These calculated values have been blurred a little, so none is exact.

Approximate HSE06+SOC predicts the hole barrier from the first layer into the second for the aluminum arsenide–Al$_{0.125}$Ga$_{0.875}$As heterointerface, coherently strained to (001)-oriented Al$_{0.125}$Ga$_{0.875}$As to be -0.33 eV.
Using approximate hybrid DFT (HSE06), we find that the binding energy (positive if they attract) (between neutral defects) for Na on Cu's site next to Zn on Cu's site in Cu2O (Pn-3m) is 0.1 eV.
In this work, the valence offset (film less substrate) for silicon(110) on lanthanum hafnate (110) at the approximate r2SCAN+rVV10 with HSE06 band edges level is about 2.90 eV.
The approximate hybrid DFT (HSE06) prediction for the metastable transition level below conduction band (-1/-2) of P$_{Si}$–F$_{O}$ in low quartz (silicon(IV) oxide) is about 1.4 eV.
Checked the approximate DFT (r2SCAN) lowest energy found relative to the nearest pair (charge -4, 4.6 Å apart) for Sr$_{Hf}$–C$_{O}$ in baddeleyite-type hafnium(IV) oxide and got -0.9 eV.
In the case of niobium pentoxide (100) on RbDyS$_{2}$(10$\bar{1}$4) (remark: 4f levels left out), the valence offset (film less substrate) from approximate r2SCAN+rVV10 with HSE06 band edges is about -2.75 eV.
If approximate r2SCAN+rVV10 with HSE06 band edges is used for lithium niobite (0001) on Sr$_{3}$BiN(110), the resulting conduction offset (film less substrate) is 0.6 eV.
We report the approximate hybrid DFT (HSE06) binding energy (positive if they attract) (Fermi level at the conduction band's bottom) for F$_{O}$–F$_{O}$ in rhombohedral lanthanum aluminium oxide as about -0.44 eV.
In the approximate HSE06 (VASP, on a learned potential's structure, mesh ang: 19) description of the Σ7(123) grain boundary of W with one H atom added in cavity no. 2, the segregation energy per defect is -0.80 eV.
